Learned estimates of DFT results for known or invented materials (not simulated directly):

formula, space group, system, theory, remark, result
Zn (0001) on MoSi2 (110), -, -, ML-r²SCAN+rVV10, this method failed a lab check, W_sep 1.96 J/m^2
V3Ir/diamond (100) contact, -, -, ML-r²SCAN with HSE06 band edges, this method failed a lab check, electron Schottky barrier 3.89 eV
YScSe3, C2/m, -, ML-r²SCAN+rVV10, -, CBM effective mass 0.50 m_0
Au (111) on La2SiO5 (−101), -, -, ML-r²SCAN+rVV10 with HSE06 band edges, -, electron Schottky barrier 3.69 eV
cubic LiI (100) on top of cubic Cs2SnCl6 (110), -, -, ML-r²SCAN+rVV10 with HSE06 band edges, -, valence band discontinuity ΔEv (positive if higher in LiI) 2.48 eV
copper tungsten sulfide, "I-42m, tetragonal", "Ta-on-W substitution, at the defect's most favorable μ limit", ML-r²SCAN+rVV10 with HSE06 band edges, further charges may be stable, defect formation enthalpy with the Fermi energy at midgap 0.13 eV
face-centered cubic Ag (111)/hexagonal BaAgSb (10-12) stack, -, -, ML-r²SCAN+rVV10, this method failed a lab check, W_sep 1.31 J/m^2
"M'-GdTaO4 (001) on top of cubic BN (100), fit 2", -, -, ML-r²SCAN+rVV10 with HSE06 band edges, 4f levels left out, valence band discontinuity ΔEv (positive if higher in GdTaO4) -1.88 eV
Mg11V5O16, P4/mmm, "(001) surface, from the bulk band edges", ML-r²SCAN+U, -, ionization potential 2.22 eV
RbAs4F13, "I-4, tetragonal", -, ML-HSE06, -, predicted VBM–CBM gap 6.93 eV
Ge1−xSnx (x = 0.125)/Si1−xGex (x = 0.1875) heterojunction (substrate: Ge(110)), -, -, ML-HSE06 + spin-orbit coupling, this method failed a lab check, valence band discontinuity ΔEv (positive if higher in Ge0.875Sn0.125) 0.74 eV
largely disordered BeW in contact with a-HfO2, -, -, ML-r2SCAN, a learned potential made the glass; this method failed a lab check, effective work function 3.88 eV
amorphous Zr43Se40S17, -, -, ML-r²SCAN+rVV10, a learned potential made the glass, energy of formation ΔEf -1.39 eV/atom
CaGe3O6, "R-3, rhombohedral", -, ML-r²SCAN+U, -, CBM effective mass 0.84 m_0
aluminum in platinum at 400 K, -, -, ML-r2SCAN, -, segregation free energy at grain boundaries (ΔF_seg) -0.05 eV
Ho4SeS2, "R-3m, rhombohedral", -, ML-rVV10, 4f levels left out, predicted VBM–CBM gap 0.00 eV
trigonal HfS2 (0001) on top of rhombohedral RbNdO2 (10-14), -, -, ML-r²SCAN+rVV10 with HSE06 band edges, 4f levels left out, valence band discontinuity ΔEv (positive if higher in HfS2) -0.73 eV
SrNb2CN2, "P-3m1, trigonal", -, ML-r2SCAN, -, enthalpy of formation -1.02 eV/atom
La2NiCuC, P4/mmm, -, "ML-r²SCAN, quasi-harmonic to first order", -, mean linear thermal expansion coefficient at 300 K from r2SCAN 9.6 ppm/°C
NaFeOF2, "P63/mmc, hexagonal", -, ML-r²SCAN+U, -, hole effective mass mp* 4.1 m_0
AcInO3, P21/m, -, ML-r2SCAN, without LO-TO splitting, highest-frequency Γ mode without LO–TO splitting 611 cm⁻¹
ZnAl2P2S(0001) surface, "P3m1, trigonal", -, ML-r2SCAN, -, E_surf 0.93 J/m^2
Y4NiIr3, "P21/c, monoclinic", -, ML-r2SCAN, -, predicted VBM–CBM gap 0.00 eV
non-crystalline Hf0.34Zr0.3Mg0.19Al0.17O0.156N1.046, -, -, ML-r²SCAN with HSE06's shift, a learned potential made the glass; this method failed a lab check, predicted optical gap E_opt from Tauc extrapolation 2.93 eV